Predictions of a model fitted to DFT for possibly hypothetical materials.

When BL Ta2AgS4 is calculated with ML-r2SCAN+rVV10 (remark: this method failed a lab check), the work of separation W_sep is 0.404 J/m².
We ran ML-r2SCAN+rVV10 on bilayer GeS (remark: this method failed a lab check) and found that its work of separation W_sep is 0.461 J/m².
When BL BaBiSe3 is calculated with ML-r2SCAN+rVV10 (remark: this method failed a lab check), the work of separation W_sep is 0.351 J/m².
We ran ML-r2SCAN+rVV10 on BL CaCl2O4 (remark: this method failed a lab check) and found that its work of separation W_sep is 0.309 J/m².
We ran ML-r2SCAN+rVV10 on BL CdC6Te6H4O2 (remark: this method failed a lab check) and found that its work of separation W_sep is 0.301 J/m².
When BL Ta2Te3 is calculated with ML-r2SCAN+rVV10 (remark: this method failed a lab check), the work of separation W_sep is 0.352 J/m².
When BL V2ZnS6 is calculated with ML-r2SCAN+rVV10 (remark: this method failed a lab check), the work of separation W_sep is 0.340 J/m².
When BL Co3S4 is calculated with ML-r2SCAN+rVV10 (remark: this method failed a lab check), the work of separation W_sep is 0.478 J/m².
We ran ML-r2SCAN+rVV10 on bilayer V2PtSe6 (remark: this method failed a lab check) and found that its work of separation W_sep is 0.368 J/m².
We ran ML-r2SCAN+rVV10 on bilayer In2Se5 (group 15) (remark: this method failed a lab check) and found that its work of separation W_sep is 0.317 J/m².
We ran ML-r2SCAN+rVV10 on BL ZrSSe (remark: this method failed a lab check) and found that its work of separation W_sep is 0.279 J/m².
We ran ML-r2SCAN+rVV10 on BL TaRuS4 (remark: this method failed a lab check) and found that its work of separation W_sep is 0.364 J/m².